Estimated by a model fitted to DFT

ML-r2SCAN+rVV10 gives I41md TaP(101) on P63/mmc Hf(10-11) a work of separation of 5.21 J/m2.
ML-r2SCAN+rVV10 predicts that bct Pa(110)/cubic Pd₃Sn(111) has a work of separation of 3.77 J/m2.
ML-r2SCAN+rVV10 gives cubic YIr₂(100)/tetragonal Hf₅Te₄(110) a work of separation of 2.41 J/m2.
ML-r2SCAN+rVV10 predicts that cubic TiIr₃(110)/orthorhombic SrSn(111) has a work of separation of 3.07 J/m2.
ML-r2SCAN+rVV10 gives olivine-type Ca₂GeO₄(100)/rhombohedral MgCN₂(011̄2) a work of separation of 0.88 J/m2.
ML-r2SCAN+rVV10 gives zinc-blende BeTe(110)/hexagonal LiO(101̄2) a work of separation of 0.67 J/m2.
ML-r2SCAN+rVV10 gives cubic NiAl(110)/cubic Laves phase ZrW₂(110) a work of separation of 3.89 J/m2.
ML-r2SCAN+rVV10 gives Pm-3m NdCd(100) on Fm-3m CaO(100) (remark: this method failed a lab check: work of separation) a work of separation of 0.9 J/m2.
ML-r2SCAN+rVV10 gives TaN(101̄1) [P6̄m2]/monoclinic Pb₂O₃(101̄) (remark: this method failed a lab check: work of separation) a work of separation of 5.26 J/m2.
ML-r2SCAN+rVV10 predicts that zircon-type TbPO₄(100)/zircon-type HfSiO₄(100) has a work of separation of 2.15 J/m2.
ML-r2SCAN+rVV10 gives hexagonal NbN(101̄0)/tetragonal Ta₄N₅(100) a work of separation of 2.16 J/m2.
ML-r2SCAN+rVV10 gives bcc Nb(100)/cubic CeO₂(111) (remark: this method failed a lab check: work of separation) a work of separation of 3.09 J/m2.
ML-r2SCAN+rVV10 gives Pm-3m Pd3Sn(111) on Pm-3m ScAl3(100) a work of separation of 3.23 J/m2.
ML-r2SCAN+rVV10 gives tetragonal Ta₂Ni(101)/cubic MgAg(111) a work of separation of 3.32 J/m2.
ML-r2SCAN+rVV10 gives B2 TiRe(110)/tetragonal Mo₅Ge₃(110) a work of separation of 4.9 J/m2.
ML-r2SCAN+rVV10 predicts that tetragonal CaHI(001)/cubic SrF₂(110) has a work of separation of 0.22 J/m2.
ML-r2SCAN+rVV10 gives tetragonal Zr₂Ni(101)/face-centered cubic Ni(111) a work of separation of 4.25 J/m2.
ML-r2SCAN+rVV10 predicts that tetragonal PdHg(101)/monoclinic CuAl(101̄) has a work of separation of 2.47 J/m2.
ML-r2SCAN+rVV10 gives orthorhombic TiSi(110)/orthorhombic CaAg(010) a work of separation of 1.61 J/m2.
ML-r2SCAN+rVV10 gives hexagonal Hf(101̄0)/kagome CoSn(101̄0) a work of separation of 3.86 J/m2.
ML-r2SCAN+rVV10 predicts that fcc Ac(111)/orthorhombic Al₄CO₄(110) (remark: this method failed a lab check: work of separation) has a work of separation of 1.52 J/m2.
ML-r2SCAN+rVV10 predicts that tetragonal FePt(100)/orthorhombic V₂MoO₈(010) (remark: this method failed a lab check: work of separation) has a work of separation of 2.7 J/m2.
ML-r2SCAN+rVV10 gives cubic MgPd(110)/cubic K₂SiF₆(110) (remark: this method failed a lab check: work of separation) a work of separation of 0.36 J/m2.
ML-r2SCAN+rVV10 predicts that α-Pt₂Si(100)/hexagonal Pt₂Si₃(101̄0) has a work of separation of 2.55 J/m2.
ML-r2SCAN+rVV10 gives tetragonal Fe₂B(001)/tetragonal NiSi₃P₄(100) (remark: this method failed a lab check: work of separation) a work of separation of 3.2 J/m2.
ML-r2SCAN+rVV10 predicts that marcasite-type CuSe₂(001)/rhombohedral CdCl₂(0001) (remark: this method failed a lab check: work of separation) has a work of separation of 0.2 J/m2.
ML-r2SCAN+rVV10 gives hexagonal Ti₃Se₄(101̄0)/cubic La(111) a work of separation of 1.99 J/m2.
ML-r2SCAN+rVV10 predicts that Pm-3n Nb3Ge(110) on F-43m CuCl(110) (remark: this method failed a lab check: work of separation) has a work of separation of 2.55 J/m2.
ML-r2SCAN+rVV10 gives P-3m1 Ho2O2Se(01-11) on Pnma CuSbS2(100) a work of separation of 0.73 J/m2.
ML-r2SCAN+rVV10 predicts that trigonal TiSe₂(0001)/C15 NdMg₂(111) has a work of separation of 2.09 J/m2.
ML-r2SCAN+rVV10 predicts that orthorhombic Ir₂Si(001)/cubic Cu₃NbS₄(110) (remark: this method failed a lab check: work of separation) has a work of separation of 1.87 J/m2.
ML-r2SCAN+rVV10 predicts that I4/mcm CoSn2(110) on P2/c ScTaO4(010) (remark: this method failed a lab check: work of separation) has a work of separation of 0.54 J/m2.